Surrogate-model predictions

estimated r²SCAN gives Cr interstitial migration in tetragonal ZrO2 (charge state +3) a migration barrier of 2.4 eV.